Estimated by a model fitted to DFT

We ran ML-predicted HSE06 on the $\mathrm{Sc_{Al}}$–$\mathrm{Ti_{Al}}$ center in alpha-Al$_{2}$O$_{3}$ in No. 167 and found that its complex binding energy (Fermi energy at the conduction band edge, energy released on pairing) is 0.26 eV.
We ran estimated HSE06 on the $\mathrm{N_{O}}$–$\mathrm{Ni_{i}}$ center in m-HfO$_{2}$ and found that its complex binding energy ($\mathrm{N_{O}}^{×}$ + $\mathrm{Ni_{i}}^{••}$ → ($\mathrm{N_{O}}$–$\mathrm{Ni_{i}}$)$^{••}$, energy released on pairing) is 1.2 eV.